Estimated by a model fitted to DFT

compound  symmetry  case  functional  remark  result
HfO₂  Pca2₁  In-N pair (In_{Hf}–N_{O})  surrogate DFT-HSE06  shallow levels aren't counted  (4+/3+) charge transition level above the VBM 1.22 eV
monoclinic ZrO₂  -  Ga-O pair (Ga_{Zr}–Oᵢ)  estimated DFT-HSE06  shallow levels aren't counted  (2+/+) charge transition level above the VBM 0.54 eV
4H-SiC  P63mc  Re on C's site next to interstitial C  surrogate DFT-HSE06  shallow levels aren't counted  (3+/2+) charge transition level above the VBM 0.56 eV